ML estimates for real and hypothetical materials (not simulated directly)

Q: What does ML-r2SCAN give for a film of Cd3Fe on ZrO2 (remark: a learned potential made the glass)?
A: The work of separation with slabs frozen at the interface geometry is 0.5 J/m².

Task: estimate the ML-r2SCAN result for crystalline Hf3MoC4 on amorphous SiO2 (remark: a learned potential made the glass).
Answer: work of separation with slabs frozen at the interface geometry 1.1 J/m²

Q: What does ML-r2SCAN give for a film of crystalline CoZrN2 on Al2O3, with 7 O/nm² at the interface (remark: a learned potential made the glass)?
A: The work of separation with slabs frozen at the interface geometry is 2.9 J/m².

Q: What does ML-r2SCAN give for a film of Re3Be on ZrO2 (remark: a learned potential made the glass)?
A: The work of separation with slabs frozen at the interface geometry is 3.1 J/m².

Q: What does ML-r2SCAN give for a film of crystalline RuTa on HfO2 (remark: a learned potential made the glass)?
A: The work of separation with slabs frozen at the interface geometry is 3.4 J/m².

Task: estimate the ML-r2SCAN result for a film of crystalline W3ZrC4 on HfO2, with 4.5 O/nm² at the interface (remark: a learned potential made the glass).
Answer: work of separation with slabs frozen at the interface geometry 3.0 J/m²

Q: What does ML-r2SCAN give for a film of Mn3Al on Al2O3 (remark: a learned potential made the glass)?
A: The work of separation with slabs frozen at the interface geometry is 1.6 J/m².

Task: estimate the ML-r2SCAN result for a film of crystalline TaC on HfSiO4 (remark: a learned potential made the glass).
Answer: work of separation with slabs frozen at the interface geometry 1.3 J/m²